Every entry in this file is a machine-learned estimate of what the listed functional would return, not a calculated or measured result. Some random noise has been added.

Note on La on Ga's site next to interstitial Hf in InGaZnO4 (P2/m, an ordered alloy): binding energy (positive if they attract) (between neutral defects) with ML-hybrid DFT (HSE06) is about -0.2 eV.
The pairing energy for neutral defects (positive means attraction) that ML-hybrid DFT (HSE06) assigns to interstitial Hf next to a substitutional As impurity at the O site in monoclinic hafnium oxide is 4.0 eV.
For the Eb (neutral defects, positive = bound) of a substitutional Bi impurity at the Hf site neighboring a Hf vacancy (BiHf–VHf) in HfSiO₄ (No. 141), ML-hybrid DFT (HSE06) yields 4.4 eV.
System: In on Hf's site next to interstitial Sc in HfSiO4 (I41/amd); functional: ML-hybrid DFT (HSE06); binding energy (positive if they attract) (between neutral defects): 7.1 eV.
In the case of a sodium–strontium defect pair (NaCu–SrCu) in cuprite (Cu2O), the binding energy (positive if they attract) (between neutral defects) from ML-hybrid DFT (HSE06) is 1.1 eV.
For a system consisting of an extra Mo atom on the monolayer directly beside Br on the S sublattice in 1L MoS2, the ML-hybrid DFT (HSE06) pair binding strength (energy by which the neutral pair lies below its separate neutral constituents) is 2.40 eV.
With exchange and correlation described by ML-hybrid DFT (HSE06), the pairing energy (positive means attraction) for neutral defects for the Sb_C–Mn_i complex in C (Fd-3m) is about 1.7 eV.
Applied to Ga_{Si}-Br_{O} in alpha-quartz silica, ML-hybrid DFT (HSE06) gives the binding energy (positive if they attract) (between neutral defects) as 6.8 eV.
Next is the C(S)-Ruᵢ complex in tungstenite (WS₂) (P6₃/mmc), where ML-hybrid DFT (HSE06) puts the binding energy (> 0 is attractive) for neutral defects at 2.3 eV.
We consider the complex formed by P incorporated on the As sublattice and N in an interstitial position in CuAu-I ordered In0.5Ga0.5As (ordered alloy phase), for which the ML-hybrid DFT (HSE06) binding energy of the complex for neutral defects (positive means attraction) is 0.78 eV.
Method: ML-hybrid DFT (HSE06); property: E_b (positive if bound) for neutral defects; structure: O-site Si next to interstitial F in o-hafnium oxide (Pca2_1, no. 29); value: 2.2 eV.
The predicted pair binding energy (neutral defects, positive if bound) for a Na–Te defect pair (Na_Sn–Te_O) in cassiterite (tin dioxide), using ML-hybrid DFT (HSE06), is 6.0 eV.
